Within ML-DFT-r2SCAN, RbTlZnMnTe4 (space group C2/c) (temperature: 300) is found to have a direction-averaged phonon thermal conductivity of the isotopically pure crystal at 300 K from the Boltzmann transport equation with r2SCAN of 0.34 W m⁻¹ K⁻¹. Within ML-DFT-r2SCAN, Cs3K2TlF6 (space group C2/m, no. 12) is found to have an effective mass of a hole (m*h) of 4.6 m0.